# Learned estimates of DFT results for known or invented materials

* trigonal Bi3SeCl7 (P3m1, no. 156): ML-r2SCAN+rVV10 shifted to the HSE06 gap absorption coefficient at 589 nm from direct transitions 0.0 per μm
* Ru(0001) on YB6(111) (calcium hexaboride structure): ML-r2SCAN+rVV10 metal–substrate distance 1.68 Å